According to ML-DFT (r2SCAN), the Ga1 La2 Pt3(01-12) surface (space group R-3m) has a γ<sub>surf</sub> of 1.02 J/m^2.
At the ML-DFT (r2SCAN) level, a film of La<sub>3</sub>Si on a-ZrO<sub>2</sub>, interfacial oxygen 7 nm⁻² (remark: a learned potential made the glass) shows a work of adhesion W<sub>ad</sub> for rigid separation of 3.81 J/m^2.
At the ML-DFT (r2SCAN) level, Ca1 Ge2 Ni4 Sn4 (space group I-42m) shows a predicted electronic band gap of 0.00 eV.
At the ML-r²SCAN+rVV10 level, the (001) surface of LaPtF7 (space group P21/m) shows an ionization potential of 8.73 eV.